These calculated values have been blurred a little, so none is exact

approximate HSE06 predicts that a Sn-on-Ge substitution complexed with a Sn-on-Ge substitution in zinc-blende Si0.5Ge0.5 in F-43m (chemically ordered alloy) (remark: Sn_Ge–Sn_Ge(0) can rearrange into a lower defect; Sn_Ge(0) can rearrange into a lower defect) has a binding energy Eb (isolated defects minus complex) for p-type limit, EF = Ev of -0.1 eV.

approximate HSE06 gives a native O interstitial complexed with a Si-on-Y substitution in cubic yttrium oxide (remark: the host may rearrange around Si_Y–O_i(+3)) a (+3/+1) CTL above the VBM of 0.77 eV.

approximate HSE06 gives a Zr-on-Al substitution complexed with a Sc-on-Al substitution in aluminum nitride a (+1/0) CTL below the CBM of 1.35 eV.

approximate HSE06 predicts that Au migration by the interstitial mechanism in Al2O3 in R-3c (corundum, charge +1) has a 3D migration barrier of 1.13 eV.

approximate HSE06 predicts that a Ge-on-Ga substitution complexed with a Fe-on-Ga substitution in β-gallium oxide has a binding energy Eb (isolated defects minus complex) for Fe_{Ga} (q = 0) + Ge_{Ga} (q = +1) -> (Fe_{Ga}–Ge_{Ga}) (q = +1) of -0.01 eV.

approximate r2SCAN gives Al diffusing interstitially in α-quartz silica in P3221 (q=+1) a barrier to migration in the [0 0 1] direction of 1.45 eV.

approximate HSE06 gives P diffusing interstitially in ordered ferroelectric Hf0.5Zr0.5O2 in Pc (q=+5) (remark: r2SCAN's barrier changed by -0.33 eV from the smaller supercell to the larger, so it may not be converged in the cell's size) a barrier to migration in the [1 0 0] direction of 1.78 eV.

approximate r2SCAN predicts that Cu diffusing interstitially in wurtzite beryllium oxide in P63mc (q=+1) has a ΔEm for migration in the (0 0 1) plane of 0.77 eV.

approximate r2SCAN predicts that La migration by the vacancy mechanism in BAs in F-43m (zinc-blende, on B's site, paired with a vacancy of B, charge -3) has a 3D migration barrier of 3.2 eV.

approximate HSE06 predicts that a native C interstitial complexed with a Ti-on-Si substitution in 4H-silicon carbide in P63mc has a binding energy Eb (isolated defects minus complex) for Ti_{Si} (q = 0) + C_{i} (q = 0) -> (Ti_{Si}–C_{i}) (q = 0) of 1.69 eV.

approximate HSE06 predicts that a Se vacancy defect complexed with an O-on-Se substitution in 2H-tungsten diselenide in P63/mmc has a binding energy Eb (isolated defects minus complex) for O_{Se} (q = 0) + Vac_{Se} (q = -1) -> (O_{Se}–Vac_{Se}) (q = -1) of 0.19 eV.

approximate HSE06 predicts that a Nb-on-Hf substitution complexed with a Ca-on-Hf substitution in monoclinic hafnium oxide has a (-2/-3) CTL above the VBM of 5.18 eV.

approximate HSE06 gives Hf on La's site next to a vacancy of La in hexagonal La2O3 in P-3m1 (remark: Hf_La–v_La(-4) may not be converged) a binding energy Eb (isolated defects minus complex) for Hf_{La} (q = -1) + Vac_{La} (q = -3) -> (Hf_{La}–Vac_{La}) (q = -4) of -0.43 eV.

approximate HSE06 predicts that a Zn vacancy defect complexed with a W-on-In substitution in IGZO in P2/m (chemically ordered alloy) has a binding energy Eb (isolated defects minus complex) for W_{In} (q = +2) + Vac_{Zn} (q = -2) -> (W_{In}–Vac_{Zn}) (q = 0) of 0.76 eV.

approximate HSE06 gives interstitial N complexed with Sn at a substitutional site in silicon a binding energy Eb (isolated defects minus complex) for Sn_{Si} (q = 0) + N_{i} (q = +1) -> (Sn_{Si}–N_{i}) (q = +1) of 0.41 eV.

approximate HSE06 gives a N-on-O substitution complexed with a Ga-on-Zr substitution in baddeleyite (zirconia) (remark: Ga_Zr–N_O(+6) may not be converged) a (+6/+4) CTL above the VBM of 0.06 eV.